# Properties predicted by machine learning for known or invented materials (not calculations)

[ML-r²SCAN with HSE06 band edges] TbSF (P4/nmm), substitutional Fe impurity at the Tb site (remark: further charges may be stable; 4f levels left out): acceptor ionization energy (0/-1) = 1.32 eV
[an ML model of a dielectric-dependent hybrid + SOC] NaNb₀.₇₅Sb₀.₂₅O₃/BaTiO₃, coherently strained to (001)-oriented KTaO₃ (remark: this method failed a lab check): valence band step from BaTiO₃ to NaNb₀.₇₅Sb₀.₂₅O₃ = -0.37 eV
[ML-r²SCAN+rVV10] amorphous 45.2Ta₂O₅–32.6TiO₂–19.3WO₃–3Bi₂O₃ (mol%) (remark: a learned potential made the glass): ΔE_form = -2.92 eV atom⁻¹
[ML-r²SCAN with HSE06 band edges] YZnAsO (P4/nmm, no. 129), Al_{Zn} (remark: further charges may be stable): (+1/0) CTL above the VBM = 1.58 eV